Please note that all values here are machine-learned estimates of the indicated method's results, not actual calculations or measurements. Some random noise has been added.

Checked the surrogate HSE06 defect-pair binding energy for a single Zr atom replacing Si and the Sc interstitial side by side in Si (Fd-3m) (remark: all defects neutral) and got 0.9 eV.
Evaluating the interfacial work of separation (both surfaces relaxed, impurity retained by the one that binds it more strongly) for In(101) on FeB-type HfSi(111) with Cl at a dose of 2.1e14 cm^-2 between them (remark: not checked against measurements) with surrogate r2SCAN gives 0.7 J/m².
If you need the relaxed film-substrate work of separation for W(110)/quartz-type SiO2(0001) with 12.2 Cl atoms per square nanometre between film and substrate (remark: this method failed a lab check: a work of adhesion's change between two substrates), surrogate r2SCAN+rVV10 gives 0.39 J/m2.
Question: For As at a site normally held by Hf next to the V_Zr defect in HfZrO4 (Pc), what is the pair stabilization energy (energy saved by combining two neutral defects into a neutral complex) in surrogate HSE06? Answer: about 3.7 eV.
The surrogate r2SCAN+rVV10 result for the relaxed separation work (lower of the values for leaving the impurity on the film or on the substrate) of Rh(111) in contact with lithium niobate-type LiNbO3(11-20) across an interface containing a sheet density of 2.4e14 H atoms per cm² (remark: this method failed a lab check: a work of adhesion's change between two substrates) is 1.0 J/m2.
The predicted defect-defect binding energy for an extra Ti atom between lattice sites directly beside Mg occupying one Zn site in ZnO (remark: all defects neutral), using surrogate HSE06, is about 0.7 eV.
Entry for the nearest-neighbour pair of interstitial Ru and the Fe_Ge substitutional defect in Ge: surrogate HSE06 pair dissociation energy (energy needed to split the neutral pair into isolated neutral defects) = 1.2 eV.
Estimated relaxed work of adhesion for the interface between Al3Sc(111) and C54-type TiSi2(111) containing Mg at an areal density of 4.5 nm^-2 (remark: not checked against measurements) (surrogate r2SCAN): 1.6 J/m2.
Checked the surrogate r2SCAN segregation energy per atom (most stable interface position minus a position inside the semiconductor) for Si occupying one Ge site at the Ge(111) face beneath a layer of Ca5Si3 (remark: an idealized interface) and got 0.0 eV.
As for N substituting for P and interstitial O side by side in zinc-blende InP, the neutral binding energy (referenced to the two isolated neutral defects, positive if pairing is favoured) with surrogate HSE06 comes out at about 0.03 eV.
Within the surrogate r2SCAN approximation, the dopant segregation energy (best interface site relative to the semiconductor interior, negative if the interface is preferred) for a single W interstitial located at the Si(001)/amorphous Sc0.9Al0.1O1.5 boundary (remark: an idealized interface; a learned potential made the glass) takes the value about 0.39 eV.
According to surrogate r2SCAN, the interfacial segregation energy for substitutional Be on the Si site at the plane of contact between VN and Si(110) (remark: an idealized interface) equals -2.5 eV.
